Machine-learning estimates, not calculations

Task: estimate the ML-predicted r²SCAN+rVV10 result for a hexagonal C(0001)/trigonal Ta2C(10-10) stack.
Answer: ideal work of separation (W_sep) 1.77 J m-2

Task: estimate the ML-predicted r²SCAN+rVV10 result for an orthorhombic Cu2GeTe3(121)/CsCl-type ThTe(111) stack.
Answer: ideal work of separation (W_sep) 2.74 J m-2

Q: What does ML-predicted r²SCAN+rVV10 give for a hexagonal Hf2S(10-12)/fcc Ag(111) stack?
A: The ideal work of separation (W_sep) is 2.56 J m-2.

Q: What does ML-predicted r²SCAN+rVV10 give for a pyrite-type CuS2(100)/cubic ScS(100) stack?
A: The ideal work of separation (W_sep) is 2 J m-2.

Task: estimate the ML-predicted r²SCAN+rVV10 result for La(001) on TiSi(210) (FeB type) (remark: this method has passed no lab check, and failed one on pairs that react).
Answer: separation work 2.14 J m-2

Q: What does ML-predicted r²SCAN+rVV10 give for a TiSi2(010) (Cmcm)/fcc Al(111) stack?
A: The ideal work of separation (W_sep) is 2.93 J m-2.

Task: estimate the ML-predicted r²SCAN+rVV10 result for I41/amd MoB(001) on Pnma TiSi(210).
Answer: ideal work of separation (W_sep) 3.63 J m-2

Task: estimate the ML-predicted r²SCAN+rVV10 result for a B2 TiRe(110)/cubic ZrB12(110) stack.
Answer: ideal work of separation (W_sep) 5.73 J m-2

Task: estimate the ML-predicted r²SCAN+rVV10 result for an orthorhombic FeAl3Si2(001)/hexagonal Be(10-10) stack.
Answer: ideal work of separation (W_sep) 2.47 J m-2

Task: estimate the ML-predicted r²SCAN+rVV10 result for a monoclinic HfTe3(001)/cubic Cu3NbSe4(110) stack (remark: this method failed a lab check: work of separation).
Answer: ideal work of separation (W_sep) 0.55 J m-2

Task: estimate the ML-predicted r²SCAN+rVV10 result for a hexagonal MoSe2(0001)/tetragonal CuInSe2(101) stack.
Answer: ideal work of separation (W_sep) 0.23 J m-2

Task: estimate the ML-predicted r²SCAN+rVV10 result for Pb(111) on SrMoO3(110) (cubic perovskite structure) (remark: this method has passed no lab check, and failed one on pairs that react).
Answer: separation work 0.76 J m-2

Task: estimate the ML-predicted r²SCAN+rVV10 result for a cubic CoAl(110)/rhombohedral CaSnF6(01-12) stack (remark: this method failed a lab check: work of separation).
Answer: ideal work of separation (W_sep) 0.55 J m-2

Q: What does ML-predicted r²SCAN+rVV10 give for a tetragonal Cr5B3(101)/trigonal SnS2(0001) stack (remark: this method failed a lab check: work of separation)?
A: The ideal work of separation (W_sep) is 3.2 J m-2.

Task: estimate the ML-predicted r²SCAN+rVV10 result for P6/mmm YCo5(11-21) on Pnnm CuSe2(010).
Answer: ideal work of separation (W_sep) 2.71 J m-2

Q: What does ML-predicted r²SCAN+rVV10 give for I4/mcm Pt3Ge(112) on I4/m Zr5Te4(100)?
A: The ideal work of separation (W_sep) is 2.03 J m-2.

Task: estimate the ML-predicted r²SCAN+rVV10 result for a cubic V3Sb(110)/tetragonal RbAlF4(001) stack (remark: this method failed a lab check: work of separation).
Answer: ideal work of separation (W_sep) 0.13 J m-2

Task: estimate the ML-predicted r²SCAN+rVV10 result for I4mm Pb2ZrTiO6(100) [perovskite (110)] on Fd-3m MgAl2O4(110).
Answer: ideal work of separation (W_sep) 2.89 J m-2

Task: estimate the ML-predicted r²SCAN+rVV10 result for an orthorhombic InS(010)/half-Heusler YPtSb(110) stack.
Answer: ideal work of separation (W_sep) 1.38 J m-2

Task: estimate the ML-predicted r²SCAN+rVV10 result for a trigonal SrMg2N2(10-11)/cubic Ge(111) stack.
Answer: ideal work of separation (W_sep) 1.09 J m-2

Q: What does ML-predicted r²SCAN+rVV10 give for a D0a TaNi3(010)/cubic V3Sn(100) stack?
A: The ideal work of separation (W_sep) is 4.63 J m-2.

Q: What does ML-predicted r²SCAN+rVV10 give for a cubic LaRu2(111)/trigonal BaMg2Sb2(0001) stack (remark: this method failed a lab check: work of separation)?
A: The ideal work of separation (W_sep) is 1.91 J m-2.

Task: estimate the ML-predicted r²SCAN+rVV10 result for a bcc Nb(110)/L12 VIr3(111) stack.
Answer: ideal work of separation (W_sep) 5.42 J m-2

Task: estimate the ML-predicted r²SCAN+rVV10 result for a hexagonal Hf(0001)/rhombohedral RbHoSe2(10-14) stack (remark: this method failed a lab check: work of separation).
Answer: ideal work of separation (W_sep) 1.37 J m-2

Q: What does ML-predicted r²SCAN+rVV10 give for C2/m BaBiO3(10-1) on F-43m ZnTe(110)?
A: The ideal work of separation (W_sep) is 1 J m-2.

Task: estimate the ML-predicted r²SCAN+rVV10 result for a trigonal Ti3O(0001)/c-BN(100) stack (remark: this method failed a lab check: work of separation).
Answer: ideal work of separation (W_sep) 5.75 J m-2

Q: What does ML-predicted r²SCAN+rVV10 give for Pt(001) on TiSi2(001) (C49 structure) (remark: this method has passed no lab check, and failed one on pairs that react)?
A: The separation work is 5.21 J m-2.

Q: What does ML-predicted r²SCAN+rVV10 give for P63/mmc LiO(10-12) on Pm-3m CsHgF3(110)?
A: The ideal work of separation (W_sep) is 1.21 J m-2.

Task: estimate the ML-predicted r²SCAN+rVV10 result for a fcc Co(110)/orthorhombic K2PtS2(011) stack (remark: this method failed a lab check: work of separation).
Answer: ideal work of separation (W_sep) 1.27 J m-2

Task: estimate the ML-predicted r²SCAN+rVV10 result for a fluorite-type NiSi2(110)/monoclinic Ta2O5(110) stack (remark: this method failed a lab check: work of separation).
Answer: ideal work of separation (W_sep) 0.78 J m-2

Q: What does ML-predicted r²SCAN+rVV10 give for a cubic Nb3Sn(100)/tetragonal Pd4S(001) stack?
A: The ideal work of separation (W_sep) is 4.85 J m-2.

Task: estimate the ML-predicted r²SCAN+rVV10 result for an antiperovskite Ti3AlN(111)/hexagonal TaS2(0001) stack.
Answer: ideal work of separation (W_sep) 2.72 J m-2